In place of calculations or measurements, all entries below give a machine-learned model's estimate of what the named method would yield. Some random noise has been added.

If you need the relaxed adhesion energy (work per area to split the interface, minimized over which surface keeps the impurity) for the interface between Bi(0001) and Mo-ended cubic perovskite-type SrMoO3(001) containing H at 1.83 monolayer coverage (remark: not checked against measurements), surrogate r2SCAN gives 0.1 J/m2.
The value we adopt for the surrogate r2SCAN work of separation after relaxation of tetragonal zirconia-type HfO2(001) coated with TiAl(101), with 7.9 atoms/nm² of B at the boundary (remark: not checked against measurements) is 1.0 J/m2.
With exchange and correlation described by surrogate r2SCAN+rVV10, the work of separation (relaxed, with the impurity staying on whichever surface gives the lower energy) for an overlayer of Ce(111) on ZrC(001) (rock salt structure) with an amount of Cl equivalent to 1.25 ML at the buried interface (remark: this method has passed no lab check, and failed one on pairs that react) is about 0.6 J/m².
Question: For Au(001) deposited over O at 1/4 monolayer coverage on CrB-type TaB(101) (remark: this method has passed no lab check, and failed one on pairs that react), what is the relaxed adhesion energy (work per area to split the interface, minimized over which surface keeps the impurity) in surrogate r2SCAN+rVV10? Answer: 2.09 J/m2.
For CuAu(101) on TiSi(210) (FeB structure) with F at an areal density of 4.8 nm^-2 trapped beneath the film (remark: this method has passed no lab check, and failed one on pairs that react), the surrogate r2SCAN+rVV10 interfacial work of separation (both surfaces relaxed, impurity retained by the one that binds it more strongly) is 1.1 J/m2.
When a layer of Pd(111) on a substrate of WC-ended W2C(110) (ζ-Fe2N structure) with 6.7 atoms of S per square nanometre sandwiched between them (remark: not checked against measurements) is treated with surrogate r2SCAN, the relaxed separation work (lower of the values for leaving the impurity on the film or on the substrate) is 1.8 J/m2.
